# Output of a DFT surrogate for known or invented materials (not simulated directly)

Formula  Symmetry  System  Theory  Remark  Result
film of Be3Bi on a-HfSiO4  -  -  ML-r2SCAN  a learned potential made the glass; this method failed a lab check  effective work function 4.02 eV
Ti6Al9Ag3Bi2Au8  P4mm, tetragonal  -  ML-r2SCAN  -  G-modulus 40.4 GPa
TlHgRuCl6  C2, monoclinic  -  ML-HSE06  -  estimated band gap 1.56 eV
Sn-doped Pd at 700 K  -  -  ML-r2SCAN  -  free energy of grain boundary segregation -0.23 eV
Ni(111) in contact with MnP-type NiGe(011)  -  -  ML-r²SCAN+rVV10  this method failed a lab check  work of separation (WoS) 3.01 J m-2
Cr3Si/GaN(0001) stack  -  -  ML-r2SCAN  -  interfacial energy γ 2.37 J m-2
Dy2O3  P21/c  -  ML-r²SCAN+U  -  G-modulus 69 GPa
LiBiSe2  R-3m, rhombohedral  (0001) slab  ML-r2SCAN  -  valence band maximum below the vacuum level 4.52 eV
La3Zn9Ga2  Fm-3m, cubic  -  ML-r2SCAN  -  heat of formation -0.38 eV/atom
HfTiCd2Pd4  Cm, monoclinic  -  ML-r2SCAN  -  G-modulus 41.4 GPa
BaRaSc4O8  P1, triclinic  -  ML-r2SCAN  -  electron effective mass 1.26 m_0
Sr0.5Pb0.5TiO3/SrZr0.25Ge0.75O3 on Sr0.5Pb0.5Zr0.25Ti0.75O3(001)  -  -  an ML model of a dielectric-dependent hybrid + spin-orbit coupling  this method failed a lab check  CBO (SrZr0.25Ge0.75O3 relative to Sr0.5Pb0.5TiO3) 0.92 eV